Surrogate-model predictions (not calculations)

When Ti2GaC (P63/mmc) is calculated with ML-GGA-PBEsol, the ρ(300 K) is 13 micro-ohm cm.
When NbRh3 (Pm-3m) is calculated with ML-r2SCAN meta-GGA, the ρ(300 K) is 8 micro-ohm cm.
When ReNiP2 (P63/mmc) is calculated with ML-r2SCAN meta-GGA, the ρ(300 K) is 25 micro-ohm cm.
When NdPt2AlSi (P4/nmm) is calculated with ML-r2SCAN meta-GGA, the ρ(300 K) is 35 micro-ohm cm.
We ran ML-r2SCAN meta-GGA on Nb6P4Ir5S3 (Imma) and found that its ρ(300 K) is 119 micro-ohm cm.
When Ti3Ag2Ge3 (P1) is calculated with ML-GGA-PBEsol, the ρ(300 K) is 84 micro-ohm cm.
We ran ML-r2SCAN meta-GGA on V2N (P-31m) and found that its ρ(300 K) is 36 micro-ohm cm.
When Sc7HfZr4 (P2/m) is calculated with ML-r2SCAN meta-GGA, the ρ(300 K) is 143 micro-ohm cm.
When LiCo6Ni4 (P4/mmm) is calculated with ML-r2SCAN meta-GGA, the ρ(300 K) is 4.5 micro-ohm cm.
We ran ML-GGA-PBEsol on BaN2 (C2/c) and found that its ρ(300 K) is 47 micro-ohm cm.
When Ti9VPt4C8 (R-3m) is calculated with ML-GGA-PBEsol, the ρ(300 K) is 37 micro-ohm cm.
When Sc6In5Co6Pd5 (P4/mbm) is calculated with ML-r2SCAN meta-GGA, the ρ(300 K) is 58 micro-ohm cm.
We ran ML-r2SCAN meta-GGA on PdAl2 (Fm-3m) and found that its ρ(300 K) is 6 micro-ohm cm.
When RbLi2TlNi2 (P-6m2) is calculated with ML-r2SCAN meta-GGA, the ρ(300 K) is 28 micro-ohm cm.
We ran ML-r2SCAN meta-GGA on LaPdCuGe2 (I-4m2) and found that its ρ(300 K) is 16 micro-ohm cm.
We ran ML-r2SCAN meta-GGA on Dy4Co3Ir (Pmm2) and found that its ρ(300 K) is 81 micro-ohm cm.
When ZrMnRh2 (P4/mmm) is calculated with ML-r2SCAN meta-GGA, the ρ(300 K) is 14 micro-ohm cm.
We ran ML-PBEsol+SOC on YSn2In (P63/mmc) and found that its ρ(300 K) is 26 micro-ohm cm.
When Sc2Ag4In (R-3m) is calculated with ML-GGA-PBEsol, the ρ(300 K) is 35 micro-ohm cm.
We ran ML-r2SCAN meta-GGA on Sr5Ni4Al (P4/m) and found that its ρ(300 K) is 41 micro-ohm cm.
We ran ML-r2SCAN meta-GGA on La5CTe4 (I4/m) and found that its ρ(300 K) is 61 micro-ohm cm.
We ran ML-GGA-PBEsol on VGaB (Cmcm) and found that its ρ(300 K) is 21 micro-ohm cm.
We ran ML-GGA-PBEsol on Ca3CO2 (Immm) and found that its ρ(300 K) is 41 micro-ohm cm.
We ran ML-r2SCAN meta-GGA on Fe3Sn2Ge (P6/mmm) and found that its ρ(300 K) is 36 micro-ohm cm.
We ran ML-r2SCAN meta-GGA on Hf4GaC3 (P63/mmc) and found that its ρ(300 K) is 21 micro-ohm cm.
When Nb3Se4 (P63/m) is calculated with ML-r2SCAN meta-GGA, the ρ(300 K) is 319 micro-ohm cm.
We ran ML-r2SCAN meta-GGA on YCrSe (P213) and found that its ρ(300 K) is 117 micro-ohm cm.
When AlSnN (Pmn21) is calculated with ML-r2SCAN meta-GGA, the ρ(300 K) is 16 micro-ohm cm.
We ran ML-r2SCAN meta-GGA on Pd3Se2 (R32) and found that its ρ(300 K) is 23 micro-ohm cm.
We ran ML-r2SCAN meta-GGA on Sc3InSe4 (Cmmm) and found that its ρ(300 K) is 82 micro-ohm cm.
When Zr3Sc2Ta4N8 (Imm2) is calculated with ML-r2SCAN meta-GGA, the ρ(300 K) is 28 micro-ohm cm.
When LuGa15Co2Sn2Ru (Cmc21) is calculated with ML-r2SCAN meta-GGA, the ρ(300 K) is 62 micro-ohm cm.